| Compound | Theory | Remark | Work of separation [J/m2] |
|---|---|---|---|
| cubic magnesium selenide (100) with a tetragonal tin dioxide (100) overlayer | ML-r2SCAN+rVV10 | this method failed a lab check | 0.8 |
| monoclinic ScAl3N4(010) [wurtzite (11-20)] with an orthorhombic Ru2Si(001) overlayer | ML-r2SCAN+rVV10 | this method failed a lab check | 2.2 |
| Fm-3m KF(100) on I41/a BaWO4(101) | ML-r2SCAN+rVV10 | this method failed a lab check | 0.4 |
| Cmcm NaAlF4(010) on P42/nmc ZrO2(100) | ML-r2SCAN+rVV10 | this method failed a lab check | 0.7 |